Rough figures, taken from calculations and perturbed at random.

The approximate r2SCAN number for the metastable (1+/0) charge transition level above the VBM of Ge on Y's site next to Hf on Y's site in cubic Y2O3 (Ia-3) is about 2.09 eV.
The approximate r2SCAN value of the minimum segregation energy for Se in Cu at 800 K is -1.09 eV.
The conduction band discontinuity ΔEc (positive if higher in LaAsTe) that approximate r2SCAN+rVV10 with HSE06 band edges assigns to LaAsTe(001) [Pnma] on top of magnesium metagermanate (110) [C2/c] is about -0.43 eV.
At the approximate r2SCAN level, the upper bound on the 3D migration barrier for interstitial Sn diffusion in 4H-CSi (q=+2) is 3.92 eV.
The approximate r2SCAN number for the E_bind (O_{F}⁰ + Hᵢ¹⁺ -> (O_{F}-Hᵢ)¹⁺, > 0 is attractive) of the (O_{F}–Hᵢ) defect complex in CaF₂ (Fm-3m, no. 225) is about 0.21 eV.
The approximate HSE06 (2+/1+) charge transition level below the CBM for the (Ca_{Ga}–Cl_{O}) defect complex in monoclinic Ga₂O₃ is 3.59 eV.
Based on approximate HSE06, the (1+/0) charge transition level below the CBM for the (Zr_{Ga}–V_{Ga}) defect complex in monoclinic Ga₂O₃ (remark: the host may rearrange around Zr_Ga–v_Ga(+1); Zr_Ga–v_Ga can rearrange into a lower defect) is estimated at about 2.67 eV.
